Approximate values from a learned model for real and hypothetical materials (not calculations)

Within ML-r2SCAN, Si and Ru on each other's sites in RuSi (space group P-6m2) (charge: 0) is found to have an energy cost of swapping two nearby atoms of 3.40 eV.
Paired Sc-on-Ca and Ca-on-Sc antisites in calcium scandium tantalum oxide (Ca2ScTaO6) (space group P21/c, No. 14) (charge: 0) was studied in ML-r2SCAN, where its energy cost of swapping two nearby atoms equals 1.50 eV.
Paired B-on-Pt and Pt-on-B antisites in platinum boride (Pt2B) (space group Pnma, No. 62) (charge: 0) was studied in ML-r2SCAN, where its energy cost of swapping two nearby atoms equals 3.80 eV.
Within ML-r2SCAN, paired Zn-on-Mg and Mg-on-Zn antisites in ordered Mg8.5Zn6.5Bi2 (space group R3m, No. 160) (charge: 0) is found to have an energy cost of swapping two nearby atoms of -0.08 eV.